Surrogate-model predictions

We ran surrogate r2SCAN+rVV10 on vanadium (110) bonded to lithium gallate (010) (β-NaFeO2 type) (remark: this method failed a lab check: a work of adhesion's change between two substrates) and found that its work of separation (WoS) is 2.92 J m-2.
We ran surrogate r2SCAN+rVV10 on R-3c Cr2O3(0001) on Fm-3m Mg2Sn(111) and found that its work of interfacial separation is 2.86 J m-2.
When Pm-3m LaCd(111) on R-3c Al2O3(0001) is calculated with surrogate r2SCAN+rVV10 (remark: this method failed a lab check: work of separation), the work of interfacial separation is 2.04 J m-2.
When Cmcm ScSi(111) on Fm-3m TaN(100) is calculated with surrogate r2SCAN+rVV10, the work of interfacial separation is 2.32 J m-2.
We ran surrogate r2SCAN+rVV10 on Pm-3m cobalt aluminide (110)/Fm-3m manganese(II) oxide (100) (remark: this method failed a lab check: work of separation) and found that its work of interfacial separation is 1.41 J m-2.
When P63/mmc PtSb (10-10)/P4/mmm TiAlN2 (110) [rock salt (100)] is calculated with surrogate r2SCAN+rVV10, the work of interfacial separation is 0.99 J m-2.
When F-43m SiC(100) on F-43m ScNiBi(100) is calculated with surrogate r2SCAN+rVV10, the work of interfacial separation is 3.64 J m-2.
When Pm-3m Ti3InN (110)/R3m cesium germanium iodide (11-20) is calculated with surrogate r2SCAN+rVV10 (remark: this method failed a lab check: work of separation), the work of interfacial separation is 2.39 J m-2.